{"formula": "C29H4", "sg": "P-3m1", "case": "(10-10) surface", "xc": "ML-RPBE", "adsorption energy of N by RPBE [eV]": -0.58}
{"formula": "W(110) on BaSO4(001) (baryte structure)", "xc": "ML-r2SCAN+rVV10", "remark": "this method failed a lab check", "work of separation [J/m²]": 0.61}
{"formula": "magnesium selenide (100) [Fm-3m] grown on AgScO2(01-12) [R-3m]", "xc": "ML-r2SCAN+rVV10 with HSE06 band edges", "valence offset (film less substrate) [eV]": 1.06}
{"formula": "Sc2LuCa6Na3O12", "sg": "P1", "case": "temperature: 300", "xc": "ML-r²SCAN", "mean lattice thermal conductivity with one isotope of each element at 300 K by the Boltzmann equation in r2SCAN [W/(m K)]": 5.3}
{"formula": "MgTiO3 (magnesium titanium trioxide)", "sg": "R3c", "case": "at 300 K", "xc": "ML-r2SCAN+U", "isotopically pure lattice thermal conductivity [W/(m K)]": 12.6}
{"formula": "ZnTe0.4375S0.5625/Ga0.6875Al0.3125As heterojunction on In0.5Ga0.5As(001)", "xc": "ML-HSE06 + SOC", "remark": "this method failed a lab check", "hole barrier from the first layer into the second [eV]": -0.42}
{"formula": "amorphous Sb0.45S0.35Te0.2", "xc": "ML-r²SCAN", "remark": "a learned potential made the glass", "static dielectric constant": 33.2}
{"formula": "Li7BiSe2S", "sg": "C2", "case": "at 300 K", "xc": "ML-r²SCAN", "isotopically pure lattice thermal conductivity [W/(m K)]": 1.58}
{"formula": "ZrNbO4", "sg": "P2/c", "xc": "ML-r2SCANh", "formation energy [eV/atom]": -3.27}
{"formula": "Al0.75Ga0.25As0.25Sb0.75/Ga0.6875In0.3125Sb heterojunction on InAs(110)", "xc": "ML-HSE06 + SOC", "remark": "this method failed a lab check", "hole barrier from the first layer into the second [eV]": -0.58}
{"formula": "La3Th4Ga3", "sg": "Im-3m", "case": "neutral La vacancy, La-rich", "xc": "ML-r²SCAN", "formation energy [eV]": 1.60}
{"formula": "CeSrNa2F8", "sg": "I-4m2", "xc": "ML-r2SCAN+rVV10", "remark": "without LO-TO splitting", "highest zone-center phonon frequency [cm-1]": 457}
{"formula": "Zr2Sr3Ge4Se5O10(110)", "sg": "P1", "xc": "ML-r²SCAN", "ionization energy [eV]": 5.89}
{"formula": "amorphous In0.57Ta0.32Nb0.11Ox", "xc": "ML-r2SCAN+rVV10", "remark": "a learned potential made the glass", "Young's modulus [GPa]": 100}
{"formula": "SrHfO3/KTa0.5Sb0.5O3 on SrTiO3(001)", "xc": "an ML model of a dielectric-dependent hybrid + SOC", "remark": "this method failed a lab check", "electron barrier from the first layer into the second [eV]": -1.24}
{"formula": "Ag3CrVTb3Se10(110)", "sg": "Pnnm", "case": "from the bulk band edges", "xc": "ML-HSE", "remark": "4f levels left out", "ionization energy [eV]": 5.69}
{"formula": "GaSb0.5As0.5/In0.8125Al0.1875As0.6875Sb0.3125 heterojunction on GaAs0.875P0.125(001)", "xc": "ML-HSE06 + SOC", "remark": "this method failed a lab check", "electron barrier from the first layer into the second [eV]": -0.51}
{"formula": "DySc12", "sg": "I4/mmm", "xc": "ML-r²SCAN", "phonon-limited resistivity at 300 K [μΩ cm]": 95}
{"formula": "Rb3Ca2H7", "sg": "I4/mmm", "xc": "ML-HSE", "predicted band gap [eV]": 4.46}
{"formula": "BiIrSe", "sg": "P213", "case": "(100) surface, from the bulk band edges", "xc": "ML-HSE", "ionization energy [eV]": 5.15}
{"formula": "Sb3As21Se32", "sg": "C2/m", "case": "(201) surface", "xc": "ML-r2SCAN+D4", "ionization energy [eV]": 5.27}
{"formula": "amorphous SiO2/HfO2 with an oxide layer of 75% Yb and 25% Ta", "xc": "ML-r²SCAN", "remark": "a learned potential made the glass; this method failed a lab check; the HfO2 is largely crystalline", "threshold shift [V]": -0.171}
{"formula": "amorphous Te0.44As0.42Ge0.14", "xc": "ML-r2SCAN+rVV10", "remark": "a learned potential made the glass", "Young's modulus [GPa]": 21.9}
{"formula": "AgTi2V3Ga3C3", "sg": "Cmc21", "xc": "ML-r²SCAN", "shear modulus [GPa]": 94}
{"formula": "K0.5Na0.5NbO3/BiGa0.25Sc0.75O3 on SrTiO3(001)", "xc": "an ML model of a dielectric-dependent hybrid + SOC", "remark": "this method failed a lab check", "electron barrier from the first layer into the second [eV]": 1.35}
{"formula": "AlGe2Se", "sg": "R-3m", "xc": "ML-r2SCAN+rVV10", "remark": "without LO-TO splitting", "highest zone-center phonon frequency [cm-1]": 396}
{"formula": "ZnRbGe3As4", "sg": "C2/c", "xc": "ML-r2SCAN+rVV10", "hole mass [m_e]": 0.74}
{"formula": "MgIn5N4", "sg": "P4/m", "xc": "ML-r²SCAN", "bulk modulus [GPa]": 98}
{"formula": "Pd2Sn6AgLa4Ca2", "sg": "P-4m2", "xc": "ML-r²SCAN", "shear modulus [GPa]": 28.8}
{"formula": "film of vanadium aluminum carbide (0001) [P6_3/mmc] on CaSnF6(11-20) [R-3], fit 2", "xc": "ML-r2SCAN+rVV10 with HSE06 band edges", "remark": "this method failed a lab check", "electron barrier [eV]": 0.72}
{"formula": "InP0.8125As0.1875/In0.125Al0.875As0.9375P0.0625 heterojunction on GaP(001)", "xc": "ML-HSE06 + SOC", "remark": "this method failed a lab check", "electron barrier from the first layer into the second [eV]": 0.16}
{"formula": "Mn2CoIn", "sg": "C2/m", "case": "(001) surface", "xc": "ML-RPBE", "adsorption energy of H by RPBE [eV]": -0.27}